Estimates, from a fitted model

Columns: ML-estimated volume per atom [Å³]; ML-estimated θ_D [K]
Bi1 Nd1 O1 S1 Se1: 22.8 220
K6 O5 Zn2 (P4_2/mnm): 19.46 290
Ba2 C6 N6 O6 Sr1: 12.60 320
SrBNO0.3S0.7: 16.80 330
K2 O10 S2 W1: 14.62 270
Ga1.9Cu0.11S2.89: 21.3 310
O9 V4 Zn1: 12.02 470
Mg0.8Zn0.2: 20.9 360
Bi1 K1 Zn1: 32.1 170
O7 P2 Pd1 Se1 Zr1: 14.90 320
GdO2: 13.23 400
Be1 Br1 Ge4 Na4 O12 Rh1: 14.39 370
H13OsO6: 8.12 340
KNaCaGe0.2Si3.8O11: 13.78 500
Au2 B2 S5: 19.79 170
Ce9 F3 Pd16: 19.04 190
As2 B1 Li1 Ni1 O11: 12.73 390
Cu2 K4 Mn1 O8 S2: 16.14 290
AlAs0.8Sb0.2: 23.9 360
C6 Co1 Cu1 Na2 W6: 12.79 360
Ba1 O3 Y1: 16.28 380
Ge2 Mn1: 15.04 390
B1 Ge3 Li1 O8: 11.10 500
W3C10SO10: 16.95 240
Bi2 K2 O15 P4 Sr1: 14.29 350
H2 Li1 O8 P2 Sc1: 11.02 530
Ag2 N4 O4 Si4 Zn1: 12.57 490
DyLu3S6: 22.6 260
Ag1 Mg1 P1: 17.99 320
O6 Rh2 W1: 10.73 450
Tl2Zn2P2H11C3O8 (P-1): 11.60 250
Sr2 Zn1: 39.2 180